ML-r²SCAN+rVV10 with HSE06 band edges gives P-3m1 La2O2Se(01-11) contacted by Im-3m K(110) (remark: this method failed a lab check) a hole injection barrier of 2.80 eV. ML-r²SCAN+rVV10 predicts that As9Mn2S3Si3 (R-3m) has a universal elastic anisotropy index of 3.4. ML-r²SCAN+rVV10 predicts that Fm-3m HfN(100) on P63/mcm Zr5Si3(10-10) has a contact potential difference Φ(HfN) − Φ(Zr5Si3) of -1.46 eV. ML-r2SCAN gives Ba5SrLaSbIrO13 (P212121) a predicted smallest same-k valence-to-conduction gap with SOC of 1.05 eV.